Estimates for ideal, clean interfaces

We ran ML-estimated r2SCAN+rVV10 on Pnma NiGe(001) on P4/nmm BiOBr(001) (remark: this method failed a lab check: work of separation) and found that its W_sep is 0.34 J/m². When LaPt₂ (100) on top of SiO₂ (110) (I4̄2d) is calculated with ML-estimated r2SCAN+rVV10 (remark: this method failed a lab check: work of separation), the W_sep is 2.7 J/m². We ran ML-estimated r2SCAN+rVV10 on Nb₂AlC (0001) on top of Ta (110) and found that its W_sep is 5.4 J/m². When VH₂ (111) on top of Co₂Si (100) is calculated with ML-estimated r2SCAN+rVV10, the W_sep is 3.51 J/m².